Q: What does ML-DFT (r2SCAN) give for LaCuW$_2$O$_8$ in No. 148?
A: The predicted energy band gap is 1.67 eV.

Task: estimate the ML-DFT (r2SCAN) result for Sc$_3$ZnGa$_4$Ir$_7$Rh in No. 107.
Answer: predicted energy band gap 0.00 eV

Task: estimate the ML-DFT (r2SCAN) result for Rb$_2$TeO$_3$ in No. 147.
Answer: predicted energy band gap 3.97 eV

Task: estimate the ML-DFT (r2SCAN) result for SrEuRe$_2$AgH$_{12}$Pd in No. 216.
Answer: predicted energy band gap 0.00 eV